Compound	Space group	Case	Theory	Remark	Result
Mg3TeSe2	#9	F incorporated on the Te sublattice (FTe)	ML-hybrid DFT (HSE06)	further charges may be stable	(+/0) CTL above the VBM 2.59 eV
K2YTe2As2Au5	#9	T = 300 K	ML-r2SCAN+rVV10	-	isotopically pure lattice thermal conductivity 0.41 W m-1 K-1
Cu3NbO4	P63	Nb vacancy	ML-r2SCAN with HSE06 band edges	further charges may be stable	acceptor ionization energy (0/−) 0.73 eV
CaPb4Te5	#139	-	ML-r2SCAN+rVV10	-	CBM effective mass 0.207 m₀
InSb0.375P0.625/Ga0.1875Al0.8125As heterojunction, coherently strained to (001)-oriented In0.625Ga0.375As	-	-	ML-HSE06+SOC	this method failed a lab check	band offset VBM(InP0.625Sb0.375) − VBM(Al0.8125Ga0.1875As) 0.62 eV
Cs2AgI3	Pnma	-	ML-hybrid DFT (HSE06)	-	predicted VBM–CBM gap 3.92 eV
LiTlOsCl6	#5	-	ML-hybrid DFT (HSE06)	-	predicted VBM–CBM gap 1.49 eV
non-crystalline Te18Si15Se67	-	-	an ML model of a learned potential	-	density (d) 4.01 g cm⁻³
non-crystalline Ga9Se72Sb19	-	-	ML-r2SCAN+rVV10	a learned potential made the glass	energy of formation -0.16 eV per atom
TcNb/amorphous HfO2 interface, with 7 O/nm² at the interface	-	-	ML-DFT (r2SCAN)	a learned potential made the glass; this method failed a lab check	Φ_m,eff 4.32 eV
R-3m AgInO2(01-12) on R-3m KNdS2(10-14), fit 2	-	-	ML-r2SCAN+rVV10 with HSE06 band edges	4f levels left out	band offset VBM(AgInO2) − VBM(KNdS2) -0.21 eV
Ba8PdAs5	#17	-	ML-DFT (r2SCAN)	-	bulk modulus B 32.9 GPa
amorphous Si16Sb19Te65	-	-	an ML model of a learned potential	-	density (d) 5.12 g cm⁻³
Sc3AlO6	#2	neutral Sc vacancy defect (VSc), Sc-rich	ML-DFT (r2SCAN)	-	energy of formation 13.62 eV
Sr3Ga2P4(101) slab	#58	-	ML-DFT (r2SCAN)	-	specific surface energy 0.67 J/m2
Ca2P2O5	#46	T = 300 K	ML-r2SCAN+U	-	isotopically pure lattice thermal conductivity 2.20 W m-1 K-1